Rough figures, taken from calculations and perturbed at random

approximate HSE run on monoclinic ordered Hf₀.₅Zr₀.₅O₂ [Pc, No. 7], complex formed by Mg at the Hf position and Ta at the Hf position (Mg_Hf–Ta_Hf), compositionally ordered alloy finished: E(0/1−) - E_VBM = 0.95 eV
approximate HSE run on alpha-Al2O3 [R-3c], F on O's site next to interstitial H (remark: a lower state of F_O–H_i(+3) may be missing) finished: E(3+/2+) - E_VBM = 0.11 eV
approximate HSE run on zinc-blende GaAs [F-43m], In on Ga's site next to a vacancy of Ga (remark: In_Ga–v_Ga can rearrange into a lower defect) finished: E(0/1−) - E_VBM = 0.33 eV
approximate HSE run on zircon-type ZrSiO₄, N at the O position (N_O) (remark: the host may rearrange around N_O(+4)) finished: E(4+/2+) - E_VBM = 0.99 eV
approximate HSE run on hexagonal lanthanum oxide, complex formed by N at the O position and a missing O atom (N_O–V_O) (remark: a level of N_O–v_O may be missing) finished: E(4+/2+) - E_VBM = 1.92 eV
approximate HSE run on monoclinic InGaZnO₄ (IGZO) [P2/m, No. 10], complex formed by Ga on the Zn site and N at the O position (Ga_Zn–N_O), compositionally ordered alloy (remark: Ga_Zn–N_O(+4) may not be converged) finished: E(4+/1+) - E_VBM = 0.38 eV
approximate HSE run on β-Ga2O3 [C2/m], Al on Ga's site next to Li on Ga's site finished: E(1−/2−) - E_VBM = 1.91 eV
approximate HSE run on monoclinic HfO2 [P21/c], F on O's site next to N on O's site finished: E(3+/0) - E_VBM = 1.44 eV
approximate HSE run on wurtzite gallium nitride, Li at the Ga position (Li_Ga) finished: E(1−/2−) - E_VBM = 0.61 eV
approximate HSE run on tetragonal HfSiO₄ (hafnium silicate) [I4₁/amd, No. 141], complex formed by Al at the Si position and Y at the Hf position (Al_Si–Y_Hf) (remark: the host may rearrange around Al_Si–Y_Hf(+1)) finished: E(1+/1−) - E_VBM = 0.67 eV
approximate HSE run on zinc-blende Si₀.₅Ge₀.₅, complex formed by C at the Si position and a H interstitial (C_Si–Hᵢ), compositionally ordered alloy (remark: C_Si–H_i(+1) can rearrange into a lower defect; C_Si–H_i can rearrange into a lower defect) finished: E(1+/0) - E_VBM = 0.1 eV
approximate HSE run on 2H-MoS2 [P63/mmc], Cl on S's site finished: E(1+/0) - E_VBM = 1.28 eV
approximate HSE run on 4H-silicon carbide [P6₃mc, No. 186], complex formed by Ge at the Si position and a C self-interstitial (Ge_Si–Cᵢ) finished: E(1+/0) - E_VBM = 1.65 eV
approximate HSE run on C-type scandium oxide, complex formed by a missing O atom and a missing Sc atom (V_O–V_Sc) finished: E(2−/3−) - E_VBM = 5.27 eV
approximate HSE run on cubic yttrium oxide, complex formed by Zr at the Y position and a missing Y atom (Zr_Y–V_Y) (remark: the host may rearrange around Zr_Y–v_Y(+2); the host may rearrange around Zr_Y–v_Y(+1)) finished: E(2+/1+) - E_VBM = 0.42 eV
approximate HSE run on diamond cubic Si [Fd-3m], C on Si's site next to Zn on Si's site finished: E(0/1−) - E_VBM = 0.91 eV